Estimates, from a fitted model

# ML-estimated band gap [eV]; ML-estimated electronic permittivity; ML-estimated heat of formation [eV/atom]
zinc magnesium oxide Zn0.66Mg0.34O is 4.01, 3.3, -2.2
lanthanum cerium hydride La0.5Ce0.5H2.9 is 1.59, 8.0, -0.64
InSiTe2.76S0.24 is 0.96, 11, -0.31
potassium palladium platinum selenide KPd2.4Pt0.6Se5 is 0.93, 10, -0.50
SrNb3(BiO3)4 is 2.94, 6.3, -2.2
zinc mercury telluride Zn0.95Hg0.05Te is 1.97, 7.4, -0.56
aluminum gallium oxide Al1.2Ga0.8O3 is 6.70, 3.2, -3.0
Sr3ErAg7Ge3Se14 is 1.43, 7.3, -0.8
holmium nickel copper oxide Ho2Ni0.2Cu1.8O5 is 2.23, 4.3, -2.6
MnCN2 is 3.50, 4.6, -0.21
ZrNF is 3.14, 5.2, -2.8
lutetium gadolinium sulfide Lu0.8Gd1.2S3 is 2.11, 7.0, -2.3
magnesium gallium oxide Mg0.17Ga1.83O3 is 5.11, 3.5, -2.3
Pr3IPb2S8 is 1.67, 7.9, -1.4
Te0.85S0.15 is 0.62, 20, -0.01
Ba6Ho4B14O33 is 5.26, 3.0, -3.1
Cd0.73Hg0.27Te is 0.76, 8, -0.41
KLi2PtI6Br is 1.23, 4.9, -0.9
PI2N is 2.87, 4.6, -0.13
Bi2Te0.91S2.09 is 0.35, 20, -0.27
Ba1.94Ca0.06NiWO6 is 3.21, 4.5, -2.6
cesium niobium bromide CsNb3Br16 is 2.09, 4.7, -1.1
europium gadolinium oxide Eu1.75Gd0.25O3 is 3.91, 4.2, -3.5
beryllium arsenide Be3As2 is 1.33, 9, -0.28